# Predictions of a model fitted to DFT for known or invented materials (not first-principles results)

With ML-r2SCAN+rVV10 with HSE06 band edges, we obtain for CoAl(110) on Si2N2O(110) (sinoite structure) an n-type Schottky barrier of 4.08 eV.
Calculations on osmium(0001) in contact with calcium zirconate (001) with ML-r2SCAN+rVV10 with HSE06 band edges yield an n-type Schottky barrier of 2.06 eV.
With ML-r2SCAN+rVV10 with HSE06 band edges, we obtain for molybdenum(110) in contact with magnesium tungstate (010) an n-type Schottky barrier of 0.50 eV.
Calculations on titanium nitride (001) in contact with Al2SiO5(101) with ML-r2SCAN+rVV10 with HSE06 band edges yield an n-type Schottky barrier of 1.80 eV.
With ML-r2SCAN+rVV10 with HSE06 band edges, we obtain for antimony(0001) in contact with Sr-terminated strontium zirconate (101) an n-type Schottky barrier of 3.15 eV.
Calculations on copper(111) in contact with β-silicon nitride-structured silicon nitride (0001) with ML-r2SCAN+rVV10 with HSE06 band edges yield an n-type Schottky barrier of 3.81 eV.
Calculations on osmium(0001) in contact with scandium nitride (001) with ML-r2SCAN+rVV10 with HSE06 band edges yield an n-type Schottky barrier of -0.05 eV.
Calculations on gold(111) in contact with strontium molybdate (001) with ML-r2SCAN+rVV10 with HSE06 band edges yield an n-type Schottky barrier of 1.69 eV.